Learned estimates of DFT results.

At the ML-r2SCAN+rVV10 and HSE06 level, trigonal Ca₉Sb₂Te₆ (P3̄1m) shows an ε_inf of 6.48.
According to ML-r2SCAN, V_Se (q = 0) in cubic ZnSe (F4̄3m) (Se-rich) has a formation energy of 3.92 eV.
At the ML-r2SCAN+rVV10 level, Ge₄₃Te₃₄S₂₃ glass (remark: a learned potential made the glass) shows a Young modulus of 26.2 GPa.
At the ML-r2SCAN+rVV10 with HSE06 band edges level, R-3m Ba2NF(0001) on P63mc BeO(11-20) shows a valence band step from BeO to Ba₂NF of 4.71 eV.
According to ML-HSE06, Si_Ga in tetragonal ordered Ga₀.₇₅Al₀.₂₅P (I4̄2m) (remark: further charges may be stable) has a (+/0) donor level above the valence band of 2.24 eV.
According to ML-r2SCAN, the tetragonal ZrTaC₂(113) surface (P4/mmm) has a work function φ of 3.30 eV.
At the ML-r2SCAN level, orthorhombic Er₃Zr₂TiGa₂Sb₃ (Immm) (remark: 4f levels left out) shows a predicted band gap of 0.00 eV.
According to ML-r2SCAN+rVV10, the triclinic Ca₂V₂O₇ (001)/Li₂PdS₂ (001) (Immm) interface (remark: this method failed a lab check) has a W_sep of 0.69 J/m².
According to ML-r2SCAN+rVV10, the triclinic Ba₂BiSb₂Se₂F₁₃(100) surface (P1̄) (from the bulk band edges) has an ionization potential (IP) of 6.82 eV.
According to an ML model of the study of adsorption in HSE06 (starting from r2SCAN's structures), the tetragonal ScAsTi₅(112) surface (P4/mmm) has an E_ads(Cl) from HSE06 of -3.09 eV.
At the ML model of a dielectric-dependent hybrid + spin-orbit coupling level, the KTaO₃/SrZrₓHf₁₋ₓO₃ (x = 0.75) heterojunction (substrate: SrTiO₃(001)) (remark: this method failed a lab check) shows a valence band step from SrZr₀.₇₅Hf₀.₂₅O₃ to KTaO₃ of 0.13 eV.
At the ML-r2SCANh level, NdInSb2 (Pmn21) shows a formation energy from the elements of -0.80 eV/atom.
At the ML-r2SCAN+rVV10 with HSE06 band edges level, single-layer h-BN on a Mg (0001) electrode (remark: this method failed a lab check) shows an n-SBH of 2.53 eV.
According to ML-r2SCAN, an isolated Mn solute atom in face-centered cubic Rh has a solution enthalpy referenced to the pure solute element of -0.84 eV.
At the ML-r2SCAN with HSE06 band edges level, a film of Rh₂P on β-Ga₂O₃ (100) (remark: this method failed a lab check) shows an n-SBH of 0.84 eV.
According to an ML model of the study of a defect (r2SCAN, against HSE06's band edges, with one trapped carrier's self-interaction removed), Li_Mg in orthorhombic CsLaMgTe₃ (Cmcm) (remark: further charges may be stable) has a defect formation energy for a midgap Fermi level, minimized over the allowed atomic chemical potentials of -0.02 eV.
According to ML-r2SCAN+rVV10, Sb₅₃Si₁₄Ag₇Te₂₆ glass (remark: a learned potential made the glass) has a formation energy relative to the pure elements of 0.11 eV/atom.
According to ML-r2SCAN, non-crystalline Fe₇₁B₁₉Ca₁₀ (remark: a learned potential made the glass; the modulus is about 15% above a fully relaxed glass's) has a Young modulus of 117 GPa.
At the ML-r2SCAN with hybrid band edges level, the interface between a-Si₀.₉Al₀.₁O₁.₆₇P₀.₁₉ and 4H-SiC (remark: a learned potential made the glass; this method failed a lab check) shows a conduction band offset (Si₀.₉Al₀.₁O₁.₆₇P₀.₁₉ relative to 4H-SiC) of 3.10 eV.
At the ML-r2SCAN+rVV10 level, orthorhombic NiPSe (Pnna) shows a formation energy from the elements of -0.32 eV/atom.
According to ML-r2SCAN+rVV10 with HSE06 band edges, a tetragonal ZnF₂ (100)/trigonal CaMg₂N₂ (0001) junction has a valence band step from CaMg₂N₂ to ZnF₂ of -4.51 eV.
At the ML-r2SCAN level, cubic Ac₃PbC (Pm3̄m) shows a compression modulus of 53 GPa.
At the ML-RPBE level, the orthorhombic Ru₂NbO₆(001) surface (Pmmn) shows a ΔE_S (RPBE) of 0.33 eV.
According to ML-r2SCAN+rVV10, Ba₀.₅₄Hf₀.₄₆O₀.₅₈₄N₀.₅₈₄ glass (remark: a learned potential made the glass) has a mass density of 6.89 g/cc.